Estimated by a model fitted to DFT

Within ML-predicted HSE06, the Be_C-W_C pair in 3C-SiC is found to have a fixed-charge binding energy (q = 0) of 2.2 eV. Within ML-predicted HSE06, a nearest-neighbor pair of an extra, interstitial lithium atom and substitutional copper on the hafnium sublattice in baddeleyite-type HfO2 is found to have a complex binding energy with E_F at the host's own trapped hole's level of 0.47 eV. P on the Si site next to interstitial Mn in silicon was studied in estimated HSE06, where its association energy for P_Si(+1) + Mn_i(+1) → P_Si–Mn_i(+2) equals -0.32 eV. A nearest-neighbor pair of a Fe atom at an interstitial site and a Ge atom occupying a Ga site in beta-Ga2O3 (C2/m) was studied in estimated HSE06, where its fixed-charge binding energy for Ge_Ga(+1) + Fe_i(+1) → Ge_Ga–Fe_i(+2) equals -0.51 eV. An extra Ga atom between lattice sites paired with the Be-on-Ga substitution at nearest-neighbour distance in wurtzite GaN was studied in ML-estimated HSE06, where its binding energy (positive if they attract) (Be_Ga(-1) + Ga_i(+3) → Be_Ga–Ga_i(+2)) equals 4.18 eV. The Ga_Zr-S_O complex in monoclinic ZrO2 (P21/c) was studied in surrogate HSE06, where its binding energy of the complex formed via Ga_Zr(+1) + S_O(+6) → Ga_Zr–S_O(+7) equals 2.5 eV. Mn substituting for Al paired with a H_i interstitial in θ-Al2O3 was studied in ML-predicted HSE06, where its binding energy (positive if they attract) (Mn_Al(-1) + H_i(-1) → Mn_Al–H_i(-2)) equals -0.45 eV. The 1NN complex of a single C atom replacing O with an interstitial K atom in HfZrO4 (Pc) (an ordered alloy) was studied in ML-estimated HSE06, where its defect-pair binding energy for C_O(-2) + K_i(-1) → C_O–K_i(-3) equals 0.17 eV. A Lu_Ti substitution next to Mo at a Ti site in anatase TiO2 was studied in ML-predicted HSE06, where its defect-pair binding energy for Lu_Ti(-1) + Mo_Ti(0) → Lu_Ti–Mo_Ti(-1) equals 0.01 eV. Cu on the Si sublattice directly beside a vacancy left by a missing O atom in low quartz (SiO2) was studied in ML-HSE06, where its energy gain upon Cu_Si(-1) + v_O(0) → Cu_Si–v_O(-1) equals 4.54 eV.